Values estimated by a neural network for materials that may not exist (not calculations)

With ML-HSE06, we obtain for LiTlMnI4 [I-4] an estimated VBM–CBM gap of 3.8 eV.
Calculations on Y(SeO3)F [P21/m] with ML-HSE06 yield an estimated VBM–CBM gap of 5.6 eV.
Calculations on C10H15YO [P21] with ML-HSE06 yield an estimated VBM–CBM gap of 4.7 eV.
With ML-HSE06, we obtain for TcSbTeS [Cm] an estimated VBM–CBM gap of 0.8 eV.
With ML-HSE06, we obtain for C17H19ScO2 [P-1] an estimated VBM–CBM gap of 4.0 eV.
Calculations on SrLaAlS4 [P21/m] with ML-HSE06+D3 yield an estimated VBM–CBM gap of 2.6 eV.
With ML-HSE06, we obtain for Tl2PbSe2S [C2/c] an estimated VBM–CBM gap of 0.8 eV.
With ML-G0W0 with spin-orbit coupling, we obtain for Ga3AsSe3 [R3m] an estimated VBM–CBM gap of 1.6 eV.
Calculations on Y3HfGa4 [Cmmm] with ML-HSE06 yield an estimated VBM–CBM gap of 0.0 eV.
With ML-HSE06, we obtain for Ba3Ca6Cu3O13 [P-1] an estimated VBM–CBM gap of 1.5 eV.
Calculations on Mg3Ga8Al2Si3P16 [P-42c] with ML-HSE06 yield an estimated VBM–CBM gap of 2.1 eV.
With ML-HSE06, we obtain for TmAsTe [Pnma] (remark: 4f levels left out) an estimated VBM–CBM gap of 0.3 eV.